Mg3Se2Te [Cc]; ML-r2SCAN meta-GGA; hole polaron binding energy 64 meV
Y2TiO5 [#62]; ML-r2SCAN meta-GGA; hole polaron binding energy 323 meV
Ca2ZnSb2 [#36]; ML-r2SCAN+rVV10 and r2SCAN; hole polaron binding energy 13 meV
BaLaAgSe3 [#63]; ML-r2SCAN+rVV10 and r2SCAN; hole polaron binding energy 41 meV
Be2Ga2SiTe5Se2 [#2]; ML-r2SCAN+rVV10 and r2SCAN; hole polaron binding energy 15 meV
Ba6InN5 [P63/mcm]; ML-r2SCAN meta-GGA; hole polaron binding energy 99 meV
Ba3Ca2BeTe6 [#12]; ML-r2SCAN+rVV10 and r2SCAN; hole polaron binding energy 36 meV
Hf3Mg8ZnCdSe4S12 [#19]; ML-r2SCAN meta-GGA; hole polaron binding energy 86 meV
V2In3AsSe12 [#8]; ML-r2SCAN+rVV10 and r2SCAN; hole polaron binding energy 22 meV
GaOCl [#59]; ML-r2SCAN+rVV10 and r2SCAN; hole polaron binding energy 219 meV
Ba2SrTl3Cu3Te3Se6 [#2]; ML-r2SCAN meta-GGA; hole polaron binding energy 24 meV
Sr6BN5 [#193]; ML-r2SCAN meta-GGA; hole polaron binding energy 174 meV
GaAlWO6 [#163]; ML-r2SCAN meta-GGA; hole polaron binding energy 306 meV
ScCdAg2BS5 [#25]; ML-r2SCAN meta-GGA; hole polaron binding energy 43 meV
AgAlGeSe4 [#82]; ML-r2SCAN+rVV10 and r2SCAN; hole polaron binding energy 24 meV
Sr2Sb2O7 [Imma]; ML-r2SCAN meta-GGA; hole polaron binding energy 278 meV
LuCrN3 [C2/c]; ML-r2SCAN meta-GGA; hole polaron binding energy 89 meV
K2BaCdAs2 [#26]; ML-r2SCAN+rVV10 and r2SCAN; hole polaron binding energy 23 meV
Mg4Ge3S10 [I4/mmm]; ML-r2SCAN meta-GGA; hole polaron binding energy 92 meV
ScPO3 [R3m]; ML-r2SCAN meta-GGA; hole polaron binding energy 270 meV
RuP2 [#58]; ML-r2SCAN meta-GGA; hole polaron binding energy 15 meV
Sr7Li7ZnSb2P7 [P21212]; ML-r2SCAN+rVV10 and r2SCAN; hole polaron binding energy 33 meV
NaLiCu2P4N8 [Cm]; ML-r2SCAN meta-GGA; hole polaron binding energy 197 meV
Ba2ScAsO6 [#225]; ML-r2SCAN meta-GGA; hole polaron binding energy 279 meV
LaWN3 [#10]; ML-r2SCAN meta-GGA; hole polaron binding energy 100 meV
ScIn14AsS23 [#68]; ML-r2SCAN meta-GGA; hole polaron binding energy 66 meV
Gd2HoSc2B4Cl3O12 [#123]; ML-r2SCAN meta-GGA; hole polaron binding energy 267 meV
BeInBiTe4 [#82]; ML-r2SCAN+rVV10 and r2SCAN; hole polaron binding energy 13 meV
C8H10KNO6S [P-1]; ML-r2SCAN meta-GGA; hole polaron binding energy 274 meV
BeSmNaS3 [#63]; ML-r2SCAN meta-GGA; hole polaron binding energy 98 meV
AmNbO4 [#13]; ML-r2SCAN meta-GGA; hole polaron binding energy 241 meV
KNaS [#139]; ML-r2SCAN+rVV10 and r2SCAN; hole polaron binding energy 173 meV